Machine-learning estimates, not calculations

With ML-predicted r²SCAN+rVV10, we obtain for the interface between Pb (001) and PdCoO$_2$ (01$\bar{1}$2) (remark: this method has passed no lab check, and failed one on pairs that react) a work of separation of 1.23 J/m².
With ML-predicted r²SCAN+rVV10, we obtain for monoclinic NbSe$_3$ (10$\bar{1}$) deposited on cubic HfO$_2$ (110) (remark: this method failed a lab check: work of separation) a work of separation of 0.43 J/m².
Calculations on hexagonal Zr (10$\bar{1}$1) deposited on fcc Al (110) with ML-predicted r²SCAN+rVV10 yield a work of separation of 3.24 J/m².
Calculations on rock-salt NdS (100) deposited on cubic SrSe (100) with ML-predicted r²SCAN+rVV10 (remark: this method failed a lab check: work of separation) yield a work of separation of 0.48 J/m².
With ML-predicted r²SCAN+rVV10, we obtain for hexagonal Be (10$\bar{1}$0) deposited on cubic ScAl$_3$ (111) a work of separation of 2.58 J/m².
With ML-predicted r²SCAN+rVV10, we obtain for rhombohedral NaScO$_2$ (0001) deposited on PbFCl-type CaHBr (001) a work of separation of 0.24 J/m².
Calculations on orthorhombic PdSe$_2$ (001) deposited on tetragonal AgIn$_5$Se$_8$ (001) with ML-predicted r²SCAN+rVV10 yield a work of separation of 0.39 J/m².
With ML-predicted r²SCAN+rVV10, we obtain for tetragonal KGa$_3$ (112) deposited on cubic BaO (100) a work of separation of 0.68 J/m².
With ML-predicted r²SCAN+rVV10, we obtain for tetragonal TaO$_2$ (110) deposited on bcc Cr (111) a work of separation of 2.68 J/m².
With ML-predicted r²SCAN+rVV10, we obtain for tetragonal CaHCl (001) deposited on cubic RbF (100) a work of separation of 0.22 J/m².
With ML-predicted r²SCAN+rVV10, we obtain for Al(111) on Bi2O3(010) (bismite structure) (remark: this method failed a lab check: a work of adhesion's change between two substrates) a work of separation of 0.97 J/m².
With ML-predicted r²SCAN+rVV10, we obtain for P6/mmm FeSn(20-21) on Pnma Nb2C(100) a work of separation of 2.58 J/m².
Calculations on Pb(111) on N-ended MoN(11−20) (δ-MoN structure) with ML-predicted r²SCAN+rVV10 (remark: this method has passed no lab check, and failed one on pairs that react) yield a work of separation of 0.76 J/m².
Calculations on P21/c SrBiO3(010) on F-43m ScNiSb(110) with ML-predicted r²SCAN+rVV10 yield a work of separation of 2.99 J/m².
Calculations on P63/mmc NiSb(0001) on I4/m Hf5Te4(110) with ML-predicted r²SCAN+rVV10 yield a work of separation of 2.12 J/m².
With ML-predicted r²SCAN+rVV10, we obtain for cubic NiAl (110) deposited on fcc Rh (110) a work of separation of 4.1 J/m².
With ML-predicted r²SCAN+rVV10, we obtain for ε-Cu$_{15}$Si$_4$ (110) deposited on cubic LaTe (100) a work of separation of 1.88 J/m².
Calculations on cubic GaSb (100) deposited on half-Heusler LiAlSi (110) with ML-predicted r²SCAN+rVV10 yield a work of separation of 0.95 J/m².
With ML-predicted r²SCAN+rVV10, we obtain for hexagonal Dy (0001) deposited on rhombohedral KDyS$_2$ (10$\bar{1}$4) (remark: this method failed a lab check: work of separation) a work of separation of 1.22 J/m².
Calculations on Pnma Ni2Si(101) on Fm-3m Ag(110) with ML-predicted r²SCAN+rVV10 yield a work of separation of 2.47 J/m².
With ML-predicted r²SCAN+rVV10, we obtain for X$_1$-La$_2$SiO$_5$ (100) deposited on rhombohedral BaGeF$_6$ (10$\bar{1}$0) a work of separation of 0.51 J/m².
With ML-predicted r²SCAN+rVV10, we obtain for hexagonal MoC (10$\bar{1}$0) deposited on SnSe (010) [Cmcm] (remark: this method failed a lab check: work of separation) a work of separation of 0.93 J/m².
Calculations on cubic VN (100) deposited on hexagonal TaB$_2$ (10$\bar{1}$1) with ML-predicted r²SCAN+rVV10 yield a work of separation of 1.78 J/m².
With ML-predicted r²SCAN+rVV10, we obtain for the interface between Cu$_3$Au (111) and α-cristobalite-type SiO$_2$ (001) (remark: this method failed a lab check: a work of adhesion's change between two substrates) a work of separation of 1.54 J/m².
Calculations on cubic TiN (100) deposited on B2 TbMg (110) with ML-predicted r²SCAN+rVV10 yield a work of separation of 1.89 J/m².
With ML-predicted r²SCAN+rVV10, we obtain for tetragonal ZrSiS (001) deposited on defect chalcopyrite ZnIn$_2$Se$_4$ (001) (remark: this method failed a lab check: work of separation) a work of separation of 0.37 J/m².
Calculations on the interface between TiAl (101) and Si$_2$N$_2$O (010) with ML-predicted r²SCAN+rVV10 (remark: this method failed its lab check) yield a work of separation of 2.57 J/m².
With ML-predicted r²SCAN+rVV10, we obtain for P63/mmc C(0001) on Pm-3n Nb3Au(111) a work of separation of 1.16 J/m².
Calculations on hexagonal Nb$_4$AlC$_3$ (0001) deposited on cubic ZrB$_{12}$ (111) with ML-predicted r²SCAN+rVV10 yield a work of separation of 7.84 J/m².
With ML-predicted r²SCAN+rVV10, we obtain for fcc Cu (111) deposited on cubic ScPt (111) a work of separation of 2.95 J/m².
Calculations on orthorhombic PtGe (001) deposited on monoclinic Al$_2$O$_3$ (100) with ML-predicted r²SCAN+rVV10 (remark: this method failed a lab check: work of separation) yield a work of separation of 0.4 J/m².
Calculations on cubic ThN (100) deposited on fcc Co (100) with ML-predicted r²SCAN+rVV10 yield a work of separation of 2.7 J/m².